Per our discussion, C7H6ClFN2Se has an ML-estimated average atomic volume of 11.96 Å³.